Surrogate-model predictions

crystal  method  remark  W_sep [J m-2]
hexagonal Sm(0001) with a hexagonal TaGe2(0001) overlayer  surrogate r2SCAN+rVV10  -  2.96
orthorhombic FeAs2(001) with a hexagonal Sc2O2S(0001) overlayer  surrogate r2SCAN+rVV10  -  0.85
F-43m GaAs(110) on Fm-3m Li2O(111)  surrogate r2SCAN+rVV10  -  0.28
Re(0001) on BaWO4(101) (scheelite structure)  surrogate r2SCAN+rVV10  this method failed a lab check: a work of adhesion's change between two substrates  0.6
Ag(001)/ZrO2(111) (baddeleyite type) interface  surrogate r2SCAN+rVV10  this method failed a lab check: a work of adhesion's change between two substrates  0.69
Ti(0001)/rutile-type OsO2(110) interface  surrogate r2SCAN+rVV10  this method has passed no lab check, and failed one on pairs that react  6.44
tetragonal CdSnAs2(110) with a cubic Ag(111) overlayer  surrogate r2SCAN+rVV10  this method failed a lab check: work of separation  1.22
hexagonal WSe2(0001) with a cubic BaMoO3(100) overlayer  surrogate r2SCAN+rVV10  this method failed a lab check: work of separation  0.91
cubic TiNiSn(110) with a cubic TiC(100) overlayer  surrogate r2SCAN+rVV10  this method failed a lab check: work of separation  2.55
cubic Li2S(110) with an orthorhombic YGe3(010) overlayer  surrogate r2SCAN+rVV10  this method failed a lab check: work of separation  1.14
C2/m Nb6C5(021) on Pm-3m TiIr3(111)  surrogate r2SCAN+rVV10  -  4.13
cubic YZn(100) with a tetragonal Pd4S(001) overlayer  surrogate r2SCAN+rVV10  -  4.85
hexagonal Li3P(0001) with a cubic DyH2(111) overlayer  surrogate r2SCAN+rVV10  this method failed a lab check: work of separation  0.84
hexagonal AlN(0001)A with an orthorhombic Cu3Sn(001) overlayer  surrogate r2SCAN+rVV10  this method failed a lab check: work of separation  2.14
orthorhombic IrGe(001) with a hexagonal Ru(0001) overlayer  surrogate r2SCAN+rVV10  -  3.79
orthorhombic ZnSiN2(010) with an orthorhombic Ta5B6(010) overlayer  surrogate r2SCAN+rVV10  this method failed a lab check: work of separation  2.67